A fitted model's guesses for possibly hypothetical materials

[ML-r2SCAN+rVV10] Hf3Te4 (C2/m), (001) surface: specific surface energy = 0.51 J m⁻²
[ML-r2SCAN meta-GGA] TlAlSeO (I2₁2₁2₁, No. 24), pair of Al_Tl and Tl_Al antisite defects, charge: 0: formation energy of a close antisite pair = 3.75 eV
[ML-r2SCAN+rVV10 with HSE06 band edges] Pnma InSbS3(001) on F-43m InP(111)A, fit 2: valence band offset E_v(film) − E_v(substrate) = -1.14 eV
[ML-r2SCAN meta-GGA] W(SeO₃)₂ (P2₁/c, No. 14): total (electronic + ionic) dielectric constant = 16.0
[ML-r2SCAN+rVV10] Sr₂LiCaGa₄P₅ (P1̄, No. 2), neutral vacancy on the Ca sublattice (VCa), at the Ca-rich extreme: defect formation energy = 3.97 eV
[ML-r2SCAN+rVV10 with HSE06 band edges] P213 ZrOS(110) on I4/mmm Ba3In2O6(001): valence band offset E_v(film) − E_v(substrate) = 0.63 eV
[ML-RPBE] strontium platinum arsenide (SrPt₁₀As₆) (Pnma, No. 62), (100) surface: adsorption energy of CO calculated with the RPBE functional = -1.23 eV
[an ML model of the study of a defect (r2SCAN+rVV10, against HSE06's band edges)] Ag₂Ga₂Te₃S (C2, No. 5), H at an interstitial site (Hᵢ) (remark: further charges may be stable): formation energy of the defect with the Fermi level at mid-gap, under growth conditions that favour it = 1.64 eV
[ML-HSE06 + SOC] Hg0.1875Zn0.8125Se/Al0.9375Ga0.0625As on AlAs0.75P0.25(001) (remark: this method failed a lab check): conduction band offset E_c(second layer) − E_c(first layer) = 0.51 eV
[ML-r2SCAN with HSE06 band edges] HfNi₂Si₂–Si(100) interface (remark: this method failed a lab check): Schottky barrier to the conduction band = 0.51 eV
[ML-r2SCAN meta-GGA] Ac8GdIr5Rh3 (Pmmn): elastic shear modulus = 23.6 GPa
[ML-HSE06 hybrid DFT] lanthanum copper oxide (LaCuO₂) (R3̄m, No. 166), Sc at the O position (ScO) (remark: further charges may be stable): (0/1-) level relative to the valence band maximum = 2.69 eV
[ML-r2SCAN with HSE06 band edges] Rh₂Si–In₂AsP(001) interface (remark: this method failed a lab check): Schottky barrier to the conduction band = 0.03 eV
[ML-DFT (PBEsol)] Rb-Ag compound Rb₇Ag₄ (C2/m, No. 12): bulk modulus B = 8.7 GPa
[ML-r2SCAN meta-GGA] Sc4BeS2 (Cmcm), (100) surface: work function φ = 3.21 eV
[ML-HSE06 + SOC] In₀.₅Ga₀.₅As₀.₃₁₂₅Sb₀.₆₈₇₅/In₀.₆₈₇₅Al₀.₂₅Ga₀.₀₆₂₅As heterostructure, strained to GaSb (001) (remark: this method failed a lab check): valence band offset E_v(first layer) − E_v(second layer) = 0.53 eV
[ML-HSE06 + SOC] GaSb/InGaSb (12.5% In) heterostructure, strained to InP (110) (remark: this method failed a lab check): conduction band offset E_c(second layer) − E_c(first layer) = -0.11 eV
[ML-RPBE] lanthanum gallium chromium fluoride (La₂GaCr₂F₁₅) (R3̄c, No. 167), (101̄1) surface: adsorption energy of OH calculated with the RPBE functional = 0.30 eV
[ML-r2SCAN meta-GGA] Mn-Co compound MnCo₂ (I4/mmm, No. 139): enthalpy of formation = -0.07 eV per atom
[ML-HSE06 hybrid DFT] amorphous PoGaSiAs (atomic ratio Po:Ga:Si:As = 61:10:8:21) (remark: a learned potential made the glass): predicted band gap E_g excluding band-tail states = 1.36 eV
[ML-r2SCAN meta-GGA] Sc7NbFe2CuRh6 (Immm): enthalpy of formation = -0.67 eV per atom
[ML-r2SCAN meta-GGA] scandium indium selenide (Sc₃InSe₆) (R3m, No. 160): high-frequency dielectric constant ε_∞ (r2SCAN) = 7.92
[ML-r2SCAN+rVV10] P4/mbm Mo₃B₂(100) with a Fd3̄m Ti₂C(110) overlayer (remark: this method failed a lab check): ideal work of separation (W_sep) = 5.54 J m⁻²
[ML-r2SCAN meta-GGA] As solute in hcp Co at 700 K: grain boundary segregation free energy = -0.49 eV